compound & method & electron barrier height [eV] \\
\hline
titanium aluminide (101)–strontium fluoride (110) interface & ML-r²SCAN+rVV10 with HSE06 band edges & 2.5 \\
silver(001)–ceria(110) interface & ML-r²SCAN+rVV10 with HSE06 band edges & 1.0 \\
palladium(111)–tetragonal zirconia-type hafnium oxide (001) interface & ML-r²SCAN+rVV10 with HSE06 band edges & 2.4 \\
titanium nitride (001)–YLF(101) interface & ML-r²SCAN+rVV10 with HSE06 band edges & 2.6 \\
Rh(001) on NaCl(001) (rock salt structure) & ML-r²SCAN+rVV10 with HSE06 band edges & 2.7 \\
iridium(001)–lithium chloride (001) interface & ML-r²SCAN+rVV10 with HSE06 band edges & 4.2 \\
ruthenium aluminide (110)–yttrium disilicate (111) interface & ML-r²SCAN+rVV10 with HSE06 band edges & 2.4 \\
titanium nitride (001)–yttrium tantalate (010) interface & ML-r²SCAN+rVV10 with HSE06 band edges & 0.5 \\
zirconium(0001)–Hf-terminated strontium hafnate (010) interface & ML-r²SCAN+rVV10 with HSE06 band edges & 1.5 \\
osmium(0001)–Mg-terminated potassium magnesium fluoride (001) interface & ML-r²SCAN+rVV10 with HSE06 band edges & 5.1 \\
zinc(0001)–Ti-terminated calcium titanate (010) interface & ML-r²SCAN+rVV10 with HSE06 band edges & 0.4 \\
gold(001)–aluminum fluoride (11$\bar{2}$0) interface & ML-r²SCAN+rVV10 with HSE06 band edges & 2.0 \\